1. monoclinic LiV6C5N2(131) surface in C2/m: an ML model of the study of adsorption in HSE06+D4 (starting from r2SCAN's structures) E_ads(H) from HSE06+D4 -0.54 eV